Within ML-HSE, orthorhombic PtBi2O5 (space group Pnma, #62) is found to have an estimated band gap Eg of 1.60 eV.
tetragonal La2Ir4SnAs3 (space group P-4m2, #115) was studied in ML-r²SCAN, where its bulk modulus B equals 158 GPa.
Within ML-r²SCAN+rVV10 with HSE06 band edges, sodalite-type Ca4Al6O13 (100)/orthorhombic Bi2TeO5 (100) is found to have a hole barrier from Ca4Al6O13 into Bi2TeO5 of -0.76 eV.
A neutral V(Pd) center in hexagonal BaPd2 (space group P6/mmm, #191) (under palladium-rich conditions) was studied in ML-r²SCAN, where its formation enthalpy equals 0.70 eV.
a tetragonal V4Cr5(001) slab (space group I4/mmm, #139) was studied in an ML model of the study of adsorption in HSE06+D4 (starting from r²SCAN's structures), where its O adsorption energy (HSE06+D4) equals -2.72 eV.
Within ML-r²SCAN, a dilute Mn solute in Sn (space group I41/amd) is found to have a solution energy relative to the elemental solute of 0.54 eV.
Sc5Si2S3 (space group C2/m) was studied in ML-r²SCAN, where its estimated band gap Eg equals 0.00 eV.
a-Al2O3 with a Co3Nb metal gate was studied in ML-r²SCAN (remark: a learned potential made the glass), where its unrelaxed Wad equals 2.09 J/m2.